Properties predicted by machine learning for known or invented materials (not simulated directly).

At the ML-HSE06 with spin–orbit coupling level, the Al0.8125Ga0.1875P0.375Sb0.625/In0.8125Al0.0625Ga0.125As heterojunction on a (001) InP substrate (remark: this method failed a lab check) shows a hole barrier from the first layer into the second of 0.04 eV. According to ML-HSE06, the cesium aluminum sulfide CsAl3S5 in P2_1/c has an estimated band gap of 4.62 eV. At the ML-r2SCAN level, YSi deposited on H-terminated diamond(100) shows an interface energy of 1.39 J/m². At the ML-r2SCAN+rVV10 level, Zr4Al2S in R-3m shows a bulk modulus of 108 GPa. According to ML-r2SCAN, Hf2Rh2GaSi3 in Cm has an energy of formation of -0.82 eV/atom. At the ML-r2SCAN+U level, As3 Co1 Mn2 O24 P6 in P1 shows a mean electron mass of 8.1 m_e. At the ML-r2SCAN level, Ca2 Ga1 N4 P1 in I-4 shows a bulk modulus of 139 GPa. According to ML-r2SCAN with hybrid band edges, amorphous Lu0.5Zr0.5O1.5P0.17 on 4H-SiC (remark: a learned potential made the glass; this method failed a lab check) has an electron barrier of 0.40 eV.